Machine-learning estimates, not calculations

P63/mmc Re(10-11) on P63/mmc Zr2InN(10-10) by ML-estimated r2SCAN+rVV10 => work of separation 2.53 J m⁻²
LuS(100) covered by TbHg(110) by ML-estimated r2SCAN+rVV10 => work of separation 1.54 J m⁻²